Estimates from a network trained on simulations for materials that may not exist (not calculations)

rhombohedral GaPd3Mg3(11-26) slab (R3) | ML-RPBE | adsorption energy of OH by RPBE -1.03 eV
tetragonal SnO2 (tin dioxide) (P4_2/mnm), substitutional Ti impurity at the Sn site (TiSn) | ML-r2SCAN with HSE06 band edges (remark: further charges may be stable) | transition level above valence band (0/-1) 3.37 eV